formula	symmetry	system	functional	result
Zn2NiWO6	P21/c	temperature: 300 K	ML-r2SCAN+U	isotopically pure lattice thermal conductivity 3.6 W/mK
La2(HfN2)3	R-3c	temperature: 300	ML-DFT (r2SCAN)	isotopically pure average lattice thermal conductivity at 300 K (r2SCAN, BTE) 3.22 W/mK
NaSr4GeSe4	P-4	temperature: 300 K	ML-r2SCAN+rVV10	isotopically pure lattice thermal conductivity 2.68 W/mK
CaSnBi4O9	R3	temperature: 300	ML-DFT (r2SCAN)	isotopically pure average lattice thermal conductivity at 300 K (r2SCAN, BTE) 1.44 W/mK